Machine-learning estimates for possibly hypothetical materials

ML-HSE06+SOC gives the junction between MgS and Al0.4375Ga0.5625As0.3125P0.6875 on GaAs(001) (remark: this method failed a lab check) a CBO (second layer − the first layer) of -0.4 eV. ML-r2SCAN+rVV10 predicts that a (211) slab of tetragonal NaLiS (space group P4/nmm, #129) has an ionization energy of 4.4 eV. ML-r2SCAN predicts that amorphous W37Mo44Si19 (remark: a learned potential made the glass; the modulus is about 15% above a fully relaxed glass's) has an E-modulus of 211 GPa. ML-r2SCAN+rVV10 predicts that a tetragonal MgF2(100)/orthorhombic SiSe2(110) junction (remark: this method failed a lab check) has a work of separation per unit area of 0.1 J m⁻². ML-r2SCAN gives tetragonal PrMgBeFe2Sn3 (space group P4/mmm, #123) a ρ(300 K) of 60 uOhm cm. ML-r2SCAN+rVV10 predicts that a two-layer BiBr3 slab (remark: this method failed a lab check) has a separation energy per unit area of 0.18 J m⁻². ML-r2SCAN+rVV10 gives LiSn4Te5 (space group R3m) a Drude plasma energy ħΩ_p of 2.4 eV. ML-r2SCAN+rVV10 with HSE06 band edges gives Cl replacing O in monoclinic BaSrSeO (space group Cm, #8) (in the growth limit that most favours this defect) (remark: further charges may be stable) an E_form (EF at midgap) of -0.1 eV.